Learned estimates of DFT results for possibly hypothetical materials (not first-principles results)

crystal  symmetry  system  theory  result
Bi5As3Se3  Cm  -  ML-HSE06  density 7.76 g cm⁻³
HfV2Pd  P4mm  -  ML-r2SCAN  imaginary part of the interband dielectric function at 3 eV 16.0
CdSnAsP  I212121  at 300 K  ML-r2SCAN  anharmonic linewidth/frequency (heat-capacity-weighted, %) 1.08
tetragonal YErMgAg  P4mm  -  ML-r2SCAN  fraction of daylight transmitted by a 10-nm-thick film 35.5 %
monoclinic BaC$_{2}$  C2/c  (11-1) slab  ML-r2SCAN  estimated band gap at the surface 2.10 eV
tetragonal AgLi$_{3}$Hg$_{2}$O$_{4}$  I4/mmm  -  ML-r2SCAN  Young's modulus 55 GPa
CrTi2Te4  C2/m  -  ML-r2SCAN  DOS at the Fermi level (SOC included) 0.332 per eV per atom
Ta42Mn7Fe7Te4Pd3  I-42m  -  ML-r2SCAN  Young's modulus 221 GPa
orthorhombic MgTeO$_{4}$  Cmcm  temp. 300 K  ML-r2SCAN  volumetric heat capacity at constant volume 2.45 MJ/(m³ K)
orthorhombic Ag$_{2}$GeO$_{2}$S  Cmc2$_{1}$  -  ML-r2SCAN+rVV10 and r2SCAN  elastic stiffness constant C$_{11}$ 89 GPa
Sr2Pt4Ge3Bi  P-4m2  -  ML-r2SCAN  lowest plasmon energy 13.3 eV
trigonal BaMg$_{5}$P$_{4}$  P-3m1  -  ML-HSE06  estimated smallest direct gap 2.24 eV